{"compound": "In4Ni3Nd2S12", "space_group": "P-421m", "method": "ML-r2SCAN meta-GGA", "effective mass of holes [m_0]": 3.7}
{"compound": "Sn3As4", "space_group": "P63", "method": "ML-G0W0 with spin-orbit coupling", "predicted energy band gap [eV]": 0.80}
{"compound": "Pd3Ag8Nb6Se8S12", "space_group": "P-3m1", "method": "ML-r2SCAN+rVV10", "predicted energy band gap [eV]": 0.00}
{"compound": "CuP2O6", "space_group": "I4mm", "system": "(110) surface", "method": "ML-r2SCAN meta-GGA", "surface energy per unit area [J m-2]": 0.53}
{"compound": "PtGa2/AlAs(110) interface", "method": "ML-r2SCAN meta-GGA", "interfacial energy per unit area (γ_int) [J m-2]": 0.89}
{"compound": "Ir(111)/AlN(10-10)", "method": "ML-r2SCAN+rVV10 with HSE06 band edges", "remark": "this method failed a lab check", "Schottky barrier Φ_n [eV]": 3.35}
{"compound": "junction between K0.5Na0.5Ta0.5Nb0.5O3 and PbSn0.5Zr0.5O3, strained to AgNbO3 (001)", "method": "an ML model of a dielectric-dependent hybrid + SOC", "remark": "this method failed a lab check", "ΔE_c (PbZr0.5Sn0.5O3 relative to K0.5Na0.5Ta0.5Nb0.5O3) [eV]": 0.59}
{"compound": "C5H11I3RbN", "space_group": "P-1", "method": "ML-r2SCAN+rVV10", "predicted energy band gap [eV]": 2.90}
{"compound": "Fe2SrBaO5", "space_group": "Cccm", "method": "ML-r2SCAN+U", "bulk modulus [GPa]": 114}
{"compound": "Ni2Ga6Ge3 (110)", "space_group": "C2221", "method": "ML-r2SCAN meta-GGA", "WF [eV]": 4.49}
{"compound": "film of Sb(0001) on ZnGa2O4(001)", "method": "ML-r2SCAN+rVV10", "remark": "this method failed a lab check", "ideal work of separation (W_sep) [J m-2]": 0.48}
{"compound": "ZnLa2RaTe5 (101)", "space_group": "I4/mcm", "method": "ML-r2SCAN meta-GGA", "surface energy per unit area [J m-2]": 0.43}